Y4Sc4InAl7O24 (space group P-1)
functional: ML-HSE
remark: without LO-TO splitting
highest zone-center phonon frequency: 775 cm-1

Ag2GaAlTe4 (space group I-42m)
functional: ML-r2SCAN+rVV10
shear modulus: 16.3 GPa

Ca2NbO4 (space group Pbam)
functional: ML-r²SCAN
bulk modulus: 134 GPa

ScAlGa6O12 (space group I41md)
functional: ML-r²SCAN
mean linear thermal expansion at 300 K: 5.6 ppm/K